Surrogate-model predictions for known or invented materials (not simulated directly)

Q: What does ML-r2SCAN give for neutral Va_{O} in triclinic Y35BiMo6O72 in P1 (O-rich chemical potentials)?
A: The ΔEf is 3.59 eV.

Q: What does ML-r2SCAN give for rhombohedral MgGe9As2N16 in R-3 (remark: without LO-TO splitting)?
A: The highest-frequency Γ mode without LO–TO splitting is 897 cm-1.

Task: estimate the ML-r²SCAN+rVV10 result for the Cs(111) (Im-3m)/BaTiO3(210) (P4mm) interface (remark: this method failed a lab check).
Answer: work of separation 0.90 J/m²

Task: estimate the ML-r2SCAN result for the (001) surface plane of monoclinic Nd2O(O2)2 in C2/m (remark: 4f levels left out).
Answer: ionization energy 5.89 eV

Task: estimate the ML-r2SCAN result for orthorhombic Tb11Pd4Al9 in Cmmm (remark: 4f levels left out).
Answer: estimated energy band gap 0.00 eV

Task: estimate the ML-r2SCAN result for cubic Fe6Tl5 in Fm-3m (remark: without LO-TO splitting).
Answer: highest-frequency Γ mode without LO–TO splitting 244 cm-1

Q: What does ML-r²SCAN+rVV10 give for triclinic C7H11N3O2S in P-1?
A: The mh* is 8.1 m₀.

Q: What does ML-r2SCAN give for the (001) surface plane of tetragonal Y2AuZn in P4/mmm?
A: The vacuum work function is 4.02 eV.